Estimates for ideal, clean interfaces

ML-r²SCAN+rVV10 gives Cu₂ZnSiTe₄(001) [I4̄2m] deposited on LaOF(100) [P4/nmm] an interface separation energy of 0.8 J m-2. ML-r²SCAN+rVV10 gives ZrSi₂(001) [Cmcm] deposited on Pr₂O₂S(0001) [P3̄m1] (remark: this method failed a lab check: work of separation) an interface separation energy of 1.23 J m-2. ML-r²SCAN+rVV10 gives Ni₅Ge₃(110) [C2] deposited on Ni(100) [Fm3̄m] an interface separation energy of 3.77 J m-2. ML-r²SCAN+rVV10 gives ZrB₂(101̄1) [P6/mmm] deposited on CaTe(100) [Fm3̄m] (remark: this method failed a lab check: work of separation) an interface separation energy of 1.31 J m-2. ML-r²SCAN+rVV10 predicts that WSi₂(101) [I4/mmm] deposited on C(110) [Fd3̄m] (remark: this method failed a lab check: work of separation) has an interface separation energy of 4 J m-2. ML-r²SCAN+rVV10 predicts that BaTiO₃(112̄0) [R3m] deposited on CuAlSe₂(103) [I4̄2d] has an interface separation energy of 0.72 J m-2. ML-r²SCAN+rVV10 predicts that Ta₂Se(001) [P4/nmm] deposited on TiGa₃(001) [I4/mmm] has an interface separation energy of 1.13 J m-2. ML-r²SCAN+rVV10 gives FeCo(110) [Pm3̄m] deposited on NbRuSb(100) [F4̄3m] (remark: this method failed a lab check: work of separation) an interface separation energy of 3.07 J m-2. ML-r²SCAN+rVV10 predicts that Pnma Pt3Ge2(100) on Cmcm Nb2B3(010) has an interface separation energy of 4.48 J m-2. ML-r²SCAN+rVV10 gives MoSi₂(001) [I4/mmm] deposited on Ta₂Te₃(201̄) [C2/m] an interface separation energy of 0.76 J m-2. ML-r²SCAN+rVV10 predicts that ZrS(001) [P4/nmm] deposited on ZnP₂(001) [P4₃2₁2] (remark: this method failed a lab check: work of separation) has an interface separation energy of 0.69 J m-2. ML-r²SCAN+rVV10 predicts that Mo₂B(001) [I4/mcm] deposited on NaBr(100) [Fm3̄m] (remark: this method failed a lab check: work of separation) has an interface separation energy of 0.58 J m-2. ML-r²SCAN+rVV10 predicts that Ca(111)/WO₂(100) (tugarinovite structure) (remark: this method has passed no lab check, and failed one on pairs that react) has a work of interfacial separation per unit area of 2.12 J m-2. ML-r²SCAN+rVV10 predicts that WB(001) [I4₁/amd] deposited on Ti(101̄1) [P6₃/mmc] has an interface separation energy of 5.15 J m-2. ML-r²SCAN+rVV10 gives Pd₃Sn(100) [Pm3̄m] deposited on Pt(111) [Fm3̄m] an interface separation energy of 3.62 J m-2. ML-r²SCAN+rVV10 gives Sr₃GeO(010) [Pnma] deposited on BeO(112̄0) [P6₃mc] an interface separation energy of 1.06 J m-2. ML-r²SCAN+rVV10 predicts that PbTe(110) [Fm3̄m] deposited on CaTe(100) [Fm3̄m] has an interface separation energy of 0.48 J m-2. ML-r²SCAN+rVV10 predicts that GeSb₂Te₄(0001) [R3̄m] deposited on CaMg₂N₂(0001) [P3̄m1] has an interface separation energy of 0.51 J m-2. ML-r²SCAN+rVV10 gives K(111) [Im3̄m] deposited on LaRh₂(100) [Fd3̄m] an interface separation energy of 1.03 J m-2. ML-r²SCAN+rVV10 predicts that Mo₂GaC(0001) [P6₃/mmc] deposited on W₂B(211) [I4/mcm] has an interface separation energy of 5.91 J m-2. ML-r²SCAN+rVV10 gives BaAg₅(112̄1) [P6/mmm] deposited on Li(100) [Im3̄m] an interface separation energy of 1.3 J m-2. ML-r²SCAN+rVV10 predicts that Sr(001)/MgF₂(101) (rutile structure) (remark: this method failed a lab check: a work of adhesion's change between two substrates) has a work of interfacial separation per unit area of 0.54 J m-2. ML-r²SCAN+rVV10 predicts that Ho(101̄0) [P6₃/mmc] deposited on CaGeN₂(110) [I4̄2d] (remark: this method failed a lab check: work of separation) has an interface separation energy of 2.7 J m-2. ML-r²SCAN+rVV10 gives PdSi(101) [Pnma] deposited on La₄O₄Se₃(100) [Amm2] (remark: this method failed a lab check: work of separation) an interface separation energy of 0.69 J m-2. ML-r²SCAN+rVV10 gives Ti(0001) [P6₃/mmc] deposited on YbIn(110) [Pm3̄m] an interface separation energy of 2.89 J m-2. ML-r²SCAN+rVV10 gives Cu₂CdSiSe₄(010) [Pmn2₁] deposited on NaYS₂(0001) [R3̄m] an interface separation energy of 0.39 J m-2. ML-r²SCAN+rVV10 gives P63/mmc Er(10-10) on C2/c Ta2O5(100) (remark: this method failed a lab check: work of separation) an interface separation energy of 2.71 J m-2. ML-r²SCAN+rVV10 predicts that Cr₂AlC(0001) [P6₃/mmc] deposited on ZrGe₂(021) [Cmcm] has an interface separation energy of 3.87 J m-2. ML-r²SCAN+rVV10 predicts that TiAl(101)/ScB₂(101̄1) (aluminium diboride structure) (remark: this method has passed no lab check, and failed one on pairs that react) has a work of interfacial separation per unit area of 3.17 J m-2. ML-r²SCAN+rVV10 predicts that Gd₂BiO₂(001) [I4/mmm] deposited on MgAg(110) [Pm3̄m] has an interface separation energy of 1.66 J m-2. ML-r²SCAN+rVV10 gives Au(111) [Fm3̄m] deposited on HfSiS(001) [P4/nmm] an interface separation energy of 0.77 J m-2. ML-r²SCAN+rVV10 gives Cmcm YSi(001) on Fd-3m YRh2(100) an interface separation energy of 2.97 J m-2.